Surrogate-model predictions

1. 4H-SiC, F_C-In_C: ML-HSE06 association energy for F_C³⁺ + In_C⁰ ⇌ (F_C-In_C)³⁺ (positive = bound) 1.24 eV